ML-r2SCAN meta-GGA predicts that Sb and Hf on each other's sites in Hf4C3Sb (P63/mmc) (charge: 0) has an antisite pair formation energy (nearby sites) of 5.6 eV.
an ML model of the study of adsorption in HSE06+D4 (starting from r²SCAN's structures) predicts that Sr5W3O14(100) surface (Aea2, no. 41) has an adsorption energy ΔE_H calculated with HSE06+D4 of 0.0 eV.
ML-r2SCAN meta-GGA predicts that a VPt gate on a-SiO2 (remark: a learned potential made the glass) has a work of adhesion W_ad for rigid separation of 1.2 J/m^2.
ML-r²SCAN+rVV10 with HSE06 band edges gives ML ZrSe3 on a Tl(0001) electrode (remark: this method failed a lab check) an n-type barrier height of 0.4 eV.
ML-r2SCAN meta-GGA gives Li2BaSiO4 (lithium barium orthosilicate) (P3_121, no. 152) a predicted electronic band gap of 5.3 eV.
ML-r²SCAN+rVV10 with HSE06 band edges gives a magnesium-on-lanthanum substitution in LaCl3 (lanthanum chloride) (P6_3/m, no. 176) (remark: further charges may be stable) a (-/0) acceptor level above the valence band of 1.7 eV.
ML-r²SCAN+rVV10 predicts that the (114) surface of Sc3AsSe2 (Immm) has an electron work function of 3.1 eV.
ML-r2SCAN meta-GGA gives amorphous Si0.9Ca0.1O1.2N0.47 (remark: a learned potential made the glass) a DC dielectric constant of 6.1.
ML-r²SCAN+rVV10 predicts that Nd3SnTe2 (C2/c, no. 15) has a shear modulus of 34 GPa.
ML-r²SCAN+rVV10 predicts that MgWO4(010) [P2/c] on top of NiO(100) [Fm-3m] (remark: this method failed a lab check) has an interfacial work of separation of 1.4 J/m^2.
ML-r2SCAN meta-GGA gives AlN(000-1) with a Mo3S4 overlayer an interface energy per unit area of 1.9 J/m^2.
ML-r2SCAN meta-GGA gives Zn2Ir5GaSi2 (P4/mbm) a predicted electronic band gap of 0.0 eV.